Machine-learning estimates, not calculations

ZrTe(10-11) [P-6m2]/TiSi(110) [Pnma] by surrogate r2SCAN+rVV10 → work per unit area to separate the interface into two free surfaces 2.46 J/m²
Ti5Te4(110) [I4/m]/NbSb2(20-1) [C2/m] by surrogate r2SCAN+rVV10 → work per unit area to separate the interface into two free surfaces 1.02 J/m²
NbTe2(10-1) [C2/m]/LiOH(001) [P4/nmm] by surrogate r2SCAN+rVV10 (remark: this method failed a lab check: work of separation) → work per unit area to separate the interface into two free surfaces 0.19 J/m²
TaB2(10-12) [P6/mmm]/RbCl(110) [Fm-3m] by surrogate r2SCAN+rVV10 (remark: this method failed a lab check: work of separation) → work per unit area to separate the interface into two free surfaces 0.96 J/m²
F-43m AlSb(110) on Fm-3m CaF2(110) by surrogate r2SCAN+rVV10 → work per unit area to separate the interface into two free surfaces 0.52 J/m²
HfIr3(100) [Pm-3m]/NbSb2(001) [C2/m] by surrogate r2SCAN+rVV10 → work per unit area to separate the interface into two free surfaces 4.57 J/m²
Cu(100) [Fm-3m]/CuScO2(11-20) [P63/mmc] by surrogate r2SCAN+rVV10 (remark: this method failed a lab check: work of separation) → work per unit area to separate the interface into two free surfaces 1.27 J/m²
CoSi(100) [P213]/KHgF3(100) [Pm-3m] by surrogate r2SCAN+rVV10 (remark: this method failed a lab check: work of separation) → work per unit area to separate the interface into two free surfaces 2.49 J/m²
SrNb4O6(001) [P4/mmm]/ZrCoBi(100) [F-43m] by surrogate r2SCAN+rVV10 (remark: this method failed a lab check: work of separation) → work per unit area to separate the interface into two free surfaces 1.6 J/m²
P-3m1 HfSe2(0001) on Fm-3m Mg2Sn(111) by surrogate r2SCAN+rVV10 → work per unit area to separate the interface into two free surfaces 0.63 J/m²
YH2(111) [Fm-3m]/LiGa(110) [Fd-3m] by surrogate r2SCAN+rVV10 → work per unit area to separate the interface into two free surfaces 1.26 J/m²
R-3c Ti2O3(01-12) on I41/amd Sn(100) by surrogate r2SCAN+rVV10 → work per unit area to separate the interface into two free surfaces 0.92 J/m²
Hf2Ge(112) [I4/mcm]/YPt2(111) [Fd-3m] by surrogate r2SCAN+rVV10 → work per unit area to separate the interface into two free surfaces 4.31 J/m²
Mo(110)/YSi(111) stack by surrogate r2SCAN+rVV10 (remark: this method has passed no lab check, and failed one on pairs that react) → reversible work per unit area to separate the interface into two free surfaces 3.25 J/m²
MoTe2(001) [P21/m]/PtCoO2(01-12) [R-3m] by surrogate r2SCAN+rVV10 → work per unit area to separate the interface into two free surfaces 0.82 J/m²
Ti2GaN(0001) [P63/mmc]/CoPt(101) [P4/mmm] by surrogate r2SCAN+rVV10 → work per unit area to separate the interface into two free surfaces 5.39 J/m²
ZrMo2(111) [Fd-3m]/Ti6O(0001) [P-31c] by surrogate r2SCAN+rVV10 → work per unit area to separate the interface into two free surfaces 5.8 J/m²
Pt2B(0001) [P63/mmc]/GaAs(111)A [F-43m] by surrogate r2SCAN+rVV10 (remark: this method failed a lab check: work of separation) → work per unit area to separate the interface into two free surfaces 2.11 J/m²
FePd(101) [P4/mmm]/Ti2O(0001) [P-3m1] by surrogate r2SCAN+rVV10 → work per unit area to separate the interface into two free surfaces 4.52 J/m²
W(110)/CaTiO3(100) stack by surrogate r2SCAN+rVV10 (remark: this method failed a lab check: a work of adhesion's change between two substrates) → reversible work per unit area to separate the interface into two free surfaces 1.96 J/m²
Zn(0001)/Mo2N(100) stack by surrogate r2SCAN+rVV10 (remark: this method has passed no lab check, and failed one on pairs that react) → reversible work per unit area to separate the interface into two free surfaces 2.4 J/m²
Im-3m Na(110) on Fddd TiGe2(010) by surrogate r2SCAN+rVV10 → work per unit area to separate the interface into two free surfaces 1.12 J/m²
As2Te3(100) [C2/m]/BaBr2(001) [Pnma] by surrogate r2SCAN+rVV10 → work per unit area to separate the interface into two free surfaces 0.23 J/m²
CdF2(110) [Fm-3m]/BaAgP(10-10) [P63/mmc] by surrogate r2SCAN+rVV10 → work per unit area to separate the interface into two free surfaces 1.06 J/m²
PtSe2(0001) [P-3m1]/LaPt2(110) [Fd-3m] by surrogate r2SCAN+rVV10 → work per unit area to separate the interface into two free surfaces 1.4 J/m²
TiRu(100) [Pm-3m]/TaGe2(0001) [P6222] by surrogate r2SCAN+rVV10 → work per unit area to separate the interface into two free surfaces 4.47 J/m²
Fdd2 Y3Ge5(011) on C2/c Ba2ZnO3(001) by surrogate r2SCAN+rVV10 (remark: this method failed a lab check: work of separation) → work per unit area to separate the interface into two free surfaces 1.61 J/m²
Zr(0001)/Pb-terminated PbTiO3(100) stack by surrogate r2SCAN+rVV10 (remark: this method failed a lab check: a work of adhesion's change between two substrates) → reversible work per unit area to separate the interface into two free surfaces 1.93 J/m²
Ru(10-11) [P63/mmc]/Cu2SiS3(010) [Cc] by surrogate r2SCAN+rVV10 (remark: this method failed a lab check: work of separation) → work per unit area to separate the interface into two free surfaces 2.65 J/m²
F-43m CdSe(110) on Fm-3m NaI(100) by surrogate r2SCAN+rVV10 → work per unit area to separate the interface into two free surfaces 0.2 J/m²
LaCu2(10-11) [P6/mmm]/ZnGeN2(100) [Pna21] by surrogate r2SCAN+rVV10 (remark: this method failed a lab check: work of separation) → work per unit area to separate the interface into two free surfaces 2.8 J/m²
Pnnm Pd2B(110) on P-3m1 HfS2(0001) by surrogate r2SCAN+rVV10 (remark: this method failed a lab check: work of separation) → work per unit area to separate the interface into two free surfaces 0.91 J/m²